Estimated by a model fitted to DFT

At the ML-r2SCAN+rVV10 level, Pnma CoB(001) grown on I4̄2d MgGeP₂(100) (remark: this method failed a lab check: work of separation) shows a work of separation of 2.9 J/m².
According to ML-r2SCAN+rVV10, R3̄m TlBiTe₂(0001) grown on P2₁/c Ba₂TiO₄(001) has a work of separation of 0.6 J/m².
At the ML-r2SCAN+rVV10 level, Fm3̄m PbTe(100) grown on Pm3̄m Ca₃PN(100) shows a work of separation of 1.1 J/m².
At the ML-r2SCAN+rVV10 level, P6₃/mcm Hf₅Al₃N(101̄0) grown on Fm3̄m Na₂S(110) (remark: this method failed a lab check: work of separation) shows a work of separation of 1 J/m².
According to ML-r2SCAN+rVV10, Pm3̄m Ti₃AlC(100) grown on Fd3̄m NdMg₂(100) has a work of separation of 2.4 J/m².
At the ML-r2SCAN+rVV10 level, I41/amd ThCl4(100) on P-3m1 Ag2BaS2(0001) shows a work of separation of 0.2 J/m².
According to ML-r2SCAN+rVV10, P6̄2m Pd₂Si(112̄1) grown on Pnma IrGe(011) has a work of separation of 2.7 J/m².
At the ML-r2SCAN+rVV10 level, P6/mmm SrAg₅(101̄0) grown on C2/m Pt₃Si(111̄) shows a work of separation of 2.5 J/m².
At the ML-r2SCAN+rVV10 level, P6/mmm BaAg5(11-21) on Fm-3m K2Pt(110) (remark: this method failed a lab check: work of separation) shows a work of separation of 1 J/m².
According to ML-r2SCAN+rVV10, an Ir(111)/aluminium diboride-type YB₂(101̄1) stack (remark: this method has passed no lab check, and failed one on pairs that react) has a work of separation of 4.2 J/m².
At the ML-r2SCAN+rVV10 level, P3̄m1 Nd₂O₂Se(0001) grown on R3̄m NaErS₂(0001) shows a work of separation of 0.5 J/m².
According to ML-r2SCAN+rVV10, Fm3̄m ThSe(100) grown on I4̄3d Th₃P₄(110) (remark: this method failed a lab check: work of separation) has a work of separation of 1.5 J/m².
At the ML-r2SCAN+rVV10 level, Fd3̄m LaNi₂(111) grown on Pm3̄m Ti₃AlC(111) shows a work of separation of 3 J/m².
According to ML-r2SCAN+rVV10, P3̄m1 Pd₃P₂S₈(0001) grown on R3̄m RbTmO₂(0001) has a work of separation of 0.5 J/m².
According to ML-r2SCAN+rVV10, I4/mmm SrGa₄(112) grown on Fdd2 Ba₃P₄(100) (remark: this method failed a lab check: work of separation) has a work of separation of 1 J/m².
At the ML-r2SCAN+rVV10 level, P6̄m2 WC(101̄0) grown on I4₁/amd Mo₂N(101) shows a work of separation of 5.3 J/m².
At the ML-r2SCAN+rVV10 level, P6₃/mmc WB₂(101̄2) grown on Cmcm CaAg(001) shows a work of separation of 2.4 J/m².
At the ML-r2SCAN+rVV10 level, Pm3̄m TmTl(111) grown on R3̄m B₆P(0001) (remark: this method failed a lab check: work of separation) shows a work of separation of 3 J/m².
According to ML-r2SCAN+rVV10, Pnma SrV₂O₆(100) grown on P4₂/nmc ZrO₂(101) has a work of separation of 0.8 J/m².
According to ML-r2SCAN+rVV10, P4₂/mnm IrO₂(100) grown on P2₁/m MoTe₂(001) has a work of separation of 0.5 J/m².
According to ML-r2SCAN+rVV10, Fm3̄m RbCl(100) grown on P3̄m1 SrMg₂Sb₂(101̄1) has a work of separation of 0.4 J/m².
According to ML-r2SCAN+rVV10, I4₁/amd CaCrO₄(100) grown on I4̄2d MgGeAs₂(100) has a work of separation of 0.6 J/m².
At the ML-r2SCAN+rVV10 level, Fd-3m YNi2(100) on F-43m TiNiSn(110) (remark: this method failed a lab check: work of separation) shows a work of separation of 3.2 J/m².
At the ML-r2SCAN+rVV10 level, Fm3̄m Au(111) grown on Fm3̄m NaI(100) (remark: this method failed a lab check: work of separation) shows a work of separation of 0.5 J/m².
At the ML-r2SCAN+rVV10 level, a Cr(110)/GeO₂(0001) (quartz type) stack (remark: this method failed a lab check: a work of adhesion's change between two substrates) shows a work of separation of 1.7 J/m².
At the ML-r2SCAN+rVV10 level, P3₁12 V₆C₅(0001) grown on Pmc2₁ ScAlN₂(100) [wurtzite (11-20)] (remark: this method failed a lab check: work of separation) shows a work of separation of 2.9 J/m².
At the ML-r2SCAN+rVV10 level, an Ag(001)/zabuyelite-type Li₂CO₃(001) stack (remark: this method failed a lab check: a work of adhesion's change between two substrates) shows a work of separation of 0.4 J/m².
According to ML-r2SCAN+rVV10, P6₃/mmc Sc₂O₂S(0001) grown on P3̄c1 Mg₄Ta₂O₉(0001) has a work of separation of 0.7 J/m².
At the ML-r2SCAN+rVV10 level, Fm3̄m DyH₂(110) grown on P6₃mc ZnO(101̄0) (remark: this method failed a lab check: work of separation) shows a work of separation of 2 J/m².
According to ML-r2SCAN+rVV10, F4̄3m ZnSe(110) grown on I4̄2d ZnSiAs₂(101) has a work of separation of 0.6 J/m².
According to ML-r2SCAN+rVV10, Ibam Ti₆Ge₅(010) grown on Pm3̄m AuZn(110) has a work of separation of 2.5 J/m².
According to ML-r2SCAN+rVV10, Pnma SrRuO₃(010) grown on Pm3̄m BaMoO₃(110) has a work of separation of 1.4 J/m².